Values estimated by a neural network for real and hypothetical materials (not first-principles results):

Q: What does ML-r2SCAN give for Zn2Sc2O5 (space group P6_3/mmc)?
A: The electronic contribution to the dielectric constant from r2SCAN is 4.17.

Q: What does ML-HSE06 give for Sr8Bi2SbAsS2 (space group C2/c)?
A: The ion-clamped dielectric constant is 7.43.

Q: What does ML-HSE06 give for strontium peroxide (space group Pna2_1)?
A: The ion-clamped dielectric constant is 2.86.

Q: What does ML-r2SCAN give for Na4ZnO3 (space group Imm2)?
A: The electronic contribution to the dielectric constant from r2SCAN is 3.01.

Task: estimate the ML-r2SCAN result for CdRb2O2 (space group C2/m).
Answer: electronic contribution to the dielectric constant from r2SCAN 3.26

Q: What does ML-r²SCAN+U give for Ca3CoGaO6 (space group R-3c)?
A: The ion-clamped dielectric constant is 4.30.

Task: estimate the ML-HSE06 result for HfGeBr3Cl3 (space group R3).
Answer: ion-clamped dielectric constant 3.76

Task: estimate the ML-r2SCAN result for NaSiBO4 (space group I-4).
Answer: ion-clamped dielectric constant 2.49